Neural-network predictions for real and hypothetical materials

Calculations on Fe68Nb9Co7B16 amorphous alloy (at.%) with ML-r2SCAN meta-GGA (remark: a learned potential made the glass; the modulus is about 15% above a fully relaxed glass's) yield a Young's modulus of 164 GPa. Calculations on a-Ge21As44S35 (at.%) with ML-r2SCAN+rVV10 (remark: a learned potential made the glass) yield a Young's modulus of 25.6 GPa. With ML-r2SCAN+rVV10, we obtain for a-Ge25Te38Se26S11 (at.%) (remark: a learned potential made the glass) a Young's modulus of 17.6 GPa. Calculations on a-HfO2–SiO2–Nb2O5 (59.7 mol% HfO2, 29.8 mol% SiO2, 10.5 mol% Nb2O5) with ML-r2SCAN+rVV10 (remark: a learned potential made the glass) yield a Young's modulus of 102 GPa. Calculations on a-Si0.89La0.11O1.08N0.58 with ML-r2SCAN+rVV10 (remark: a learned potential made the glass) yield a Young's modulus of 117 GPa. Calculations on amorphous Ni66Ca18Al16 oxynitride with 17% N with ML-r2SCAN+rVV10 (remark: a learned potential made the glass) yield a Young's modulus of 98 GPa. With ML-r2SCAN meta-GGA, we obtain for Co72Nb18Ge10 amorphous alloy (at.%) (remark: a learned potential made the glass; the modulus is about 15% above a fully relaxed glass's) a Young's modulus of 154 GPa. With ML-r2SCAN+rVV10, we obtain for amorphous W74Hf14Y12 oxide (remark: a learned potential made the glass) a Young's modulus of 44.4 GPa.